Machine-learning estimates, not calculations

Q: What does estimated r2SCAN give for Cr migration by the interstitial mechanism in GaAs [F-43m] (zinc-blende, charge +3)?
A: The migration barrier is 1.32 eV.

Q: What does ML-predicted r2SCAN give for vacancy-assisted diffusion of substitutional Sr on Y sites in rhombohedral YOF (4- charge state)?
A: The migration barrier is 2.96 eV.

Q: What does ML-estimated HSE06 give for interstitial P diffusion in α-quartz SiO$_{2}$ (neutral charge state)?
A: The migration barrier is 1.13 eV.

Task: estimate the ML-r2SCAN result for interstitial Zr diffusion in fluorite-type CaF$_{2}$ (4+ charge state).
Answer: migration barrier 2.92 eV